Surrogate-model predictions

tetragonal Si3Ge(110) [diamond structure (100)] on top of orthorhombic iron diphosphide (101) by surrogate r2SCAN+rVV10 => work per unit area to separate the interface into two free surfaces 2.74 J m-2
tetragonal diplatinum silicide (100) on top of antifluorite diiridium phosphide (100) by surrogate r2SCAN+rVV10 => work per unit area to separate the interface into two free surfaces 4.24 J m-2
hexagonal vanadium aluminum carbide (0001) on top of rhombohedral lanthanum aluminate (11-20) by surrogate r2SCAN+rVV10 (remark: this method failed a lab check: work of separation) => work per unit area to separate the interface into two free surfaces 2.13 J m-2
skutterudite iridium triarsenide (110) on top of high-temperature barium germanate (001) by surrogate r2SCAN+rVV10 => work per unit area to separate the interface into two free surfaces 0.72 J m-2
cubic ceria(111) on top of hexagonal potassium arsenide (10-10) by surrogate r2SCAN+rVV10 => work per unit area to separate the interface into two free surfaces 0.56 J m-2
I4/mcm Ta2B(101) on Pnna BiNbO4(010) by surrogate r2SCAN+rVV10 (remark: this method failed a lab check: work of separation) => work per unit area to separate the interface into two free surfaces 2.63 J m-2
tetragonal zirconium dihydride (101) on top of cubic magnesium sulfide (100) by surrogate r2SCAN+rVV10 (remark: this method failed a lab check: work of separation) => work per unit area to separate the interface into two free surfaces 0.67 J m-2
orthorhombic AgCu2PS4(010) on top of rhombohedral cesium dichloroiodide (01-12) by surrogate r2SCAN+rVV10 => work per unit area to separate the interface into two free surfaces 0.29 J m-2
trigonal Ni2In3(01-11) on top of proustite silver thioarsenite (11-20) by surrogate r2SCAN+rVV10 (remark: this method failed a lab check: work of separation) => work per unit area to separate the interface into two free surfaces 1.26 J m-2
tetragonal Nb3Si2(100) on top of orthorhombic calcium orthostannate (010) by surrogate r2SCAN+rVV10 (remark: this method failed a lab check: work of separation) => work per unit area to separate the interface into two free surfaces 2.73 J m-2
hexagonal magnesium diboride (10-10) on top of zircon-type calcium chromate (100) by surrogate r2SCAN+rVV10 (remark: this method failed a lab check: work of separation) => work per unit area to separate the interface into two free surfaces 2.34 J m-2
full-Heusler Co2FeAl(100) on top of tetragonal cobalt distannide (101) by surrogate r2SCAN+rVV10 => work per unit area to separate the interface into two free surfaces 2.91 J m-2
hexagonal Ti2GaC(0001) on top of tetragonal dimolybdenum boride (001) by surrogate r2SCAN+rVV10 => work per unit area to separate the interface into two free surfaces 4.9 J m-2
face-centered cubic aluminum(111) on top of hexagonal aluminum diboride (10-11) by surrogate r2SCAN+rVV10 => work per unit area to separate the interface into two free surfaces 1.83 J m-2
cubic Laves phase NdMg2(110) on top of hexagonal carbon(0001) by surrogate r2SCAN+rVV10 => work per unit area to separate the interface into two free surfaces 0.83 J m-2
orthorhombic perovskite SrNbO3(100) on top of orthorhombic lanthanum indate (100) by surrogate r2SCAN+rVV10 (remark: this method failed a lab check: work of separation) => work per unit area to separate the interface into two free surfaces 2.77 J m-2
P6/mmm YCo5(0001) on I4/mcm CuAl2(110) by surrogate r2SCAN+rVV10 => work per unit area to separate the interface into two free surfaces 4.76 J m-2
hexagonal titanium(0001) on top of antifluorite sodium oxide (111) by surrogate r2SCAN+rVV10 (remark: this method failed a lab check: work of separation) => work per unit area to separate the interface into two free surfaces 1.06 J m-2
P213 PdGa(110) on Pnma Ca3AsN(100) by surrogate r2SCAN+rVV10 (remark: this method failed a lab check: work of separation) => work per unit area to separate the interface into two free surfaces 2.29 J m-2
orthorhombic molybdenum digermanide (001) on top of cubic potassium oxide (110) by surrogate r2SCAN+rVV10 (remark: this method failed a lab check: work of separation) => work per unit area to separate the interface into two free surfaces 1.38 J m-2
niobium pentoxide (110)–gold(111) interface by surrogate r2SCAN+rVV10 (remark: this method failed a lab check: a work of adhesion's change between two substrates) => reversible work per unit area to separate the interface into two free surfaces 0.68 J m-2
β-TeO3(01-12) on top of α-GaF3(01-12) by surrogate r2SCAN+rVV10 => work per unit area to separate the interface into two free surfaces 2.28 J m-2
D03 LaMg3(110) on top of orthorhombic osmium diphosphide (010) by surrogate r2SCAN+rVV10 (remark: this method failed a lab check: work of separation) => work per unit area to separate the interface into two free surfaces 2.7 J m-2
P41212 SiO2(100) on R-3m SrZrN2(10-14) by surrogate r2SCAN+rVV10 => work per unit area to separate the interface into two free surfaces 2.66 J m-2